Surrogate-model predictions

1. α-quartz SiO2, Na_Si-Sn_Si complex: ML-estimated HSE06 binding energy when E_F lies at the conduction band's bottom -1.32 eV